Machine-learning estimates, not calculations

When a boron-for-germanium substitution paired with a vanadium interstitial in zinc-blende SiGe [F-43m] (atomically ordered alloy) is calculated with ML-predicted HSE06, the binding energy (energy cost of separating the pair) for neutral defects is 1.4 eV.